Ni$_{5}$SnTe$_{4}$Pd$_{2}$O$_{3}$ (Cm, no. 8) by ML-HSE06 => estimated band gap 0.0 eV
C$_{9}$H$_{15}$IO$_{2}$ (P1, no. 1) by ML-HSE06 => estimated band gap 5.0 eV